Estimates, from a fitted model

As a reference point, rhombohedral CuO3Pb [R-3c, rhombohedral] has an ML-estimated formation enthalpy of -0.88 eV/atom.
So the ML-estimated formation enthalpy of EuNaO4Ti is -3.16 eV/atom.
AsSr2 has an ML-estimated formation enthalpy of -1.1 eV/atom.
CuH6O7W, ML-estimated formation enthalpy: -1.4 eV/atom (RT)
props['Ba(HS)2 (P-3m1)']['ML-estimated enthalpy of formation ΔH_f'] = '-1.04 eV/atom'
Exercise 4. Use the fact that the ML-estimated enthalpy of formation of KH2ClO is -1.44 eV atom⁻¹.
Br3Nb4O13Pr3 (RT): ML-estimated formation enthalpy = -3.12 eV atom⁻¹
ML-estimated heat of formation (cubic Ca13Eu [Fm-3c, cubic]): -0.02 eV/atom
Pt2Ti is characterized by an ML-estimated formation enthalpy of -0.83 eV/atom.
Example 2.3. Ge2Y has an ML-estimated energy of formation of -0.65 eV per atom.
cubic Er2GaHf (space group Fm-3m, cubic): ML-estimated enthalpy of formation = -0.47 eV/atom
Subject: Nb3Se2 (space group Aem2) ML-estimated formation enthalpy
Hi, the value is -0.68 eV/atom.
Correction: the ML-estimated formation enthalpy per atom of Br4HoNa is -2.10 eV/atom.
One useful number: Al3Ba5 has an ML-estimated formation enthalpy of -0.22 eV atom⁻¹.
BeN2O6 -> ML-estimated formation enthalpy: -0.94 eV/atom
Regarding KSe, its ML-estimated ΔH_f is -1.0 eV per atom.